## Ca2AuWSi2 in Fmmm, #69
ML-r2SCAN results
formation energy with SOC: -0.4 eV atom⁻¹

## Cu3Zn(OH)6Br2 in P-3m1, #164, at 300 kelvin
ML-r2SCAN+rVV10 results
frequency at which the normalised accumulated lattice thermal conductivity reaches 90%: 138 cm⁻¹

## La4TaAl3 in P4/mmm, #123
ML-r2SCAN results
net spin moment: 0.00 μB per atom

## Rb4KCuSb2 in R-3m, at 300 K
ML-r2SCAN+rVV10 results
median phonon lifetime (heat-carrying modes): 4 ps

## CaNiSi3O8 in P-1, #2
ML-r2SCAN results
polaron effective mass m*_p (electron): 10 m0

## Ba6In2Al4O15 in P2/c, #13
ML-r2SCAN shifted to the HSE06 gap results
refractive-index anisotropy at 589 nm: 0.017

## LaAmO2 in Cmcm, #63
ML-r2SCAN+rVV10 results
density of states at the Fermi level: 0.42 per eV per atom

## Sr2PtGe in Cmcm, #63
ML-r2SCAN+rVV10 results
inverse volume compressibility: 44 GPa